Surrogate-model predictions for real and hypothetical materials:

LaTiAl(001) surface (space group Pbcm)
functional: ML-RPBE
adsorption energy of OH by RPBE: -1.84 eV

BaCaPuO₄ (space group Pmc2₁)
functional: ML-DFT-HSE06
estimated band gap: 3.11 eV

BaPd(SO₄)₂ (space group C2/m)
functional: ML-DFT-HSE06
electronic permittivity: 2.69

1L SnSe₂ contacted by Al(110)
functional: ML-r2SCAN+rVV10 with HSE06 band edges
remark: this method failed a lab check
electron barrier: 0.43 eV

amorphous P40Ti38Zr17Te5 oxynitride with 59% N
functional: ML-r2SCAN with HSE06's shift
remark: a learned potential made the glass; this method failed a lab check
estimated Tauc gap: 3.00 eV

SrₓPb₁₋ₓTiO₃ (x = 0.5)–Sr₀.₅Pb₀.₅Hf₀.₅Ge₀.₅O₃ heterointerface on a (001) NdGaO₃ substrate
functional: an ML model of a dielectric-dependent hybrid + SOC
remark: this method failed a lab check
hole barrier from the first layer into the second: 0.35 eV

InₓAl₁₋ₓAs (x = 0.625)–AlₓGa₁₋ₓSb (x = 0.875) heterointerface on a (001) GaSb substrate
functional: ML-HSE06 + SOC
remark: this method failed a lab check
electron barrier from the first layer into the second: 0.95 eV

HgScTi₂N₂ (space group P6₃/mmc)
functional: ML-DFT-r2SCAN
formation energy: -1.48 eV/atom